Machine-learning estimates (not simulated directly).

Within ML-HSE06, BeHfY₂Sr₂Si₂O₁₂ (P4̄2₁m, tetragonal) is found to have a predicted electronic band gap of 6.09 eV.
Within ML-HSE06, Ga₄La₂Ni₆O₁₅ (Cc, monoclinic) is found to have a predicted electronic band gap of 3.63 eV.
Within ML-HSE06, RbPCl₄ (C2/m, monoclinic) is found to have a predicted electronic band gap of 4.37 eV.
V₃Al₄Ti₃MgTb₃N₁₆ (P1, triclinic) was studied in ML-DD-r²SCANH with spin-orbit coupling (remark: 4f levels left out), where its predicted electronic band gap equals 1.20 eV.